Values estimated by a neural network for known or invented materials (not first-principles results):

Crystal	Space group	System	Method	Remark	Result
Ca2MgO3	P21/m	(001) surface, from the bulk band edges	ML-r2SCAN	-	ionization energy 4.59 eV
LaScO3/LaGa0.5Y0.5O3 heterostructure, strained to Ba0.5Pb0.5SnO3 (001)	-	-	an ML model of a dielectric-dependent hybrid+SOC	this method failed a lab check	valence band discontinuity ΔE_v (positive if higher in the first layer) 0.00 eV